- Ba3Mn2RuO9 (#164): ML-r2SCAN+U real part of the dielectric function at 633 nm 5
- Ca2AgGaSe5 (Cmc21): ML-r2SCAN+SOC valence-band spin splitting Δv 4.2 meV